These calculated values have been blurred a little, so none is exact

monoclinic hafnium oxide (P21/c), Sr_Hf-Si_Hf complex by approximate hybrid DFT (HSE06) (remark: some electrons of Si_Hf–Sr_Hf(-4) may be the host's own; some electrons of Si_Hf(-2) may be the host's own) -> association energy for n-type limit, EF = Ec (isolated defects minus complex) -0.4 eV
BN (boron nitride) (F-43m), v_N-S_N complex by approximate hybrid DFT (HSE06) (remark: S_N–v_N can rearrange into a lower defect; v_N can rearrange into a lower defect) -> association energy for (S_N-v_N)• formed from S_N• + v_N× (isolated defects minus complex) 1.03 eV
InGaZnO4 (IGZO) (P2/m), N_O-Mg_Zn complex, chemically ordered alloy by approximate hybrid DFT (HSE06) (remark: Mg_Zn–N_O(+4) has rearranged away from the named sites; Mg_Zn–N_O(+4) may not be converged) -> trap level Et − Ev (0/4+) 1.04 eV
ordered Hf0.5Zr0.5O2 (Pc), Y_Zr-La_Hf complex, chemically ordered alloy by approximate hybrid DFT (HSE06) (remark: the host may rearrange around La_Hf–Y_Zr(+1); the host may rearrange around La_Hf(+1)) -> association energy for (La_Hf-Y_Zr)• formed from La_Hf• + Y_Zr× (isolated defects minus complex) 0.68 eV